Estimated by a model fitted to DFT

## MgO(100) on Li2CeP2(0001)
ML-predicted r²SCAN+rVV10 results
interfacial work of separation: 0.5 J/m^2

## Zr(10-11) on cubic CdSe(100)
ML-predicted r²SCAN+rVV10 results
remark: this method failed a lab check: work of separation
interfacial work of separation: 2.5 J/m^2

## P4/mmm Ba2Nb5O9(001) on Fm-3m GdSb(100)
ML-predicted r²SCAN+rVV10 results
interfacial work of separation: 1.5 J/m^2

## TiN(100) on CaPtF6(01-12)
ML-predicted r²SCAN+rVV10 results
remark: this method failed a lab check: work of separation
interfacial work of separation: 1.8 J/m^2

## Co2AlSi2(01-11) on ScTe(10-11)
ML-predicted r²SCAN+rVV10 results
interfacial work of separation: 2.2 J/m^2

## Ni2In3(01-11) on MgPd(110)
ML-predicted r²SCAN+rVV10 results
interfacial work of separation: 2 J/m^2

## Pm-3m Ni3Si(111) on I41/amd BaCu2O2(001)
ML-predicted r²SCAN+rVV10 results
remark: this method failed a lab check: work of separation
interfacial work of separation: 1.3 J/m^2

## NaHoS2(10-14) on ZnSe(110)
ML-predicted r²SCAN+rVV10 results
interfacial work of separation: 0.5 J/m^2